rhombohedral Mg2SeS (space group R-3m, rhombohedral), (10-14) face by ML-r²SCAN -> tensile surface stress averaged over directions 1.58 N/m
tetragonal Ga8Pd4La (space group I4/mmm, tetragonal), (114) face by ML-r²SCAN -> tensile surface stress averaged over directions 1.67 N/m